Approximate values from a learned model for real and hypothetical materials.

[an ML model of a learned potential] a-S90As8Si2: volumetric mass density = 2.13 g/cm³
[an ML model of a learned potential] amorphous Sr69Si27Cr4 oxynitride with 34% N: volumetric mass density = 4.10 g/cm³
[an ML model of a learned potential] a-S57Sb31As12: volumetric mass density = 3.85 g/cm³
[an ML model of a learned potential] a-Se58As36Si6: volumetric mass density = 4.01 g/cm³
[an ML model of a learned potential] a-Si0.58Sc0.42O1.51N0.19: volumetric mass density = 2.93 g/cm³
[an ML model of a learned potential] amorphous Sr57Si27Mg16 oxynitride with 23% N: volumetric mass density = 3.92 g/cm³
[an ML model of a learned potential] amorphous Si50La28Sc15Ta7 oxide: volumetric mass density = 4.19 g/cm³
[an ML model of a learned potential] a-Se58Ge35Si7: volumetric mass density = 4.27 g/cm³
[an ML model of a learned potential] a-S39As34Se19Ge8: volumetric mass density = 3.36 g/cm³
[an ML model of a learned potential] a-SiO2-MgO-Sc2O3 (molar ratio 52.5:38.3:9.3): volumetric mass density = 2.77 g/cm³
[an ML model of a learned potential] amorphous Sb52Mg36Ti12 oxide: volumetric mass density = 4.24 g/cm³
[an ML model of a learned potential] a-SiO2-La2O3-Y2O3 (molar ratio 69.3:15.7:15): volumetric mass density = 4.08 g/cm³